# Machine-learning estimates for materials that may not exist (not first-principles results)

Crystal; Space group; Theory; Remark; ω_max(Γ) [1/cm]
MgSnAsP; Cc, No. 9; ML-r²SCANh; without LO-TO splitting; 351
K2RbSiF7; P1, No. 1; ML-r²SCAN+U; without LO-TO splitting; 749
BaAuSeF; P-1, No. 2; ML-r2SCAN meta-GGA; without LO-TO splitting; 273
C24H34N2O10; P-1; ML-r2SCAN meta-GGA; without LO-TO splitting; 3263
KSbO3-type Bi3Ir3O11; -; ML-r2SCAN meta-GGA; without LO-TO splitting; 685
NaLi5Al2TeS5; P-1; ML-r²SCAN+rVV10; without LO-TO splitting; 505
AlCrKO6; P4_2nm, No. 102; ML-r²SCAN+U; without LO-TO splitting; 1007
Y3Sc7Ag4Pb3S20; P2_1, No. 4; ML-HSE06+D3; without LO-TO splitting; 373
BaLaScZrO6; P2_1/m, No. 11; ML-DFT-LDA; without LO-TO splitting; 751
Cs2Cu2SeS; P1, No. 1; ML-r²SCAN+rVV10; without LO-TO splitting; 377
Cs6CdS4; P6_3mc, No. 186; ML-r²SCAN+rVV10; without LO-TO splitting; 235
LiMgCrVO4; P2/m; ML-r2SCAN meta-GGA; without LO-TO splitting; 630
CeHf2O6; Pbcn, No. 60; ML-HSE06 hybrid DFT; without LO-TO splitting; 763
LiZrPtTl; F-43m; ML-r²SCAN+rVV10; without LO-TO splitting; 323
AlSi9Bi7B2O33; P-1, No. 2; ML-r2SCAN meta-GGA; without LO-TO splitting; 1205
Mg2IrP; Amm2; ML-r2SCAN meta-GGA; without LO-TO splitting; 397
La5YGe4; C2/m, No. 12; ML-r2SCAN meta-GGA; without LO-TO splitting; 167
LaTh7Al12Si8; Pmmn, No. 59; ML-r2SCAN meta-GGA; without LO-TO splitting; 408
Sr4SiP4; P4_2/nmc, No. 137; ML-r²SCAN+rVV10; without LO-TO splitting; 435
Sc6Be3Si2GeN12; Pnnm, No. 58; ML-r2SCAN meta-GGA; without LO-TO splitting; 946
Mo2SeF12; Pc, No. 7; ML-r2SCAN meta-GGA; without LO-TO splitting; 774
Ge5InP; P4/mmm, No. 123; ML-r2SCAN meta-GGA; without LO-TO splitting; 314
Sr2SeO; C2/c, No. 15; ML-r²SCAN+rVV10; without LO-TO splitting; 396
LaRh3; Pm-3m, No. 221; ML-r2SCAN meta-GGA; without LO-TO splitting; 184